Surrogate-model predictions

{"formula": "HfO2", "case": "Fe_int(+3), monoclinic", "xc": "estimated r2SCAN", "diffusion barrier [eV]": 3.05}
{"formula": "rock-salt MgO", "case": "calcium on the magnesium site paired with sodium at a magnesium site", "xc": "estimated HSE06", "energy gain upon Ca_Mg(+1) + Na_Mg(0) → Ca_Mg–Na_Mg(+1) [eV]": 0.34}